Estimated by a model fitted to DFT

- hexagonal MoTe2(0001) covered by orthorhombic LaRh(010): surrogate r2SCAN+rVV10 (remark: this method failed a lab check: work of separation) ideal work of separation 0.78 J m⁻²